Surrogate-model predictions

Within ML-predicted r2SCAN+rVV10, Cmcm FeAl6(001) on Pm-3m HoHg(110) is found to have an interfacial work of separation of 2.32 J/m^2.